According to ML-r2SCAN+rVV10, Hf–Ge–O glass (27.3 at.% Hf, 6 at.% Ge and 66.7 at.% O) (remark: a learned potential made the glass) has a Young's modulus of 135 GPa.

According to ML-r2SCAN+rVV10, In–Te–O glass (33.5 at.% In, 5.4 at.% Te and 61.1 at.% O) (remark: a learned potential made the glass) has a Young's modulus of 96 GPa.

At the ML-r2SCAN+rVV10 level, amorphous Ti41Zr39Ta20 oxide (remark: a learned potential made the glass) shows a Young's modulus of 122 GPa.

According to ML-r2SCAN+rVV10, amorphous Ta80Ti12Bi4W4 oxide (remark: a learned potential made the glass) has a Young's modulus of 89 GPa.

According to ML-r2SCAN+rVV10, SnSe glass (atomic ratio Sn:Se = 11:89) (remark: a learned potential made the glass) has a Young's modulus of 13 GPa.

At the ML-r2SCAN+rVV10 level, amorphous Nb14Si53Te19Se14 (remark: a learned potential made the glass) shows a Young's modulus of 52 GPa.

At the ML-r2SCAN+rVV10 level, amorphous Ni53B36La11 oxide (remark: a learned potential made the glass) shows a Young's modulus of 79 GPa.

According to ML-r2SCAN+rVV10, Sr–Ti–Ta–O glass (21.1 at.% Sr, 15.5 at.% Ti, 3.2 at.% Ta and 60.2 at.% O) (remark: a learned potential made the glass) has a Young's modulus of 70 GPa.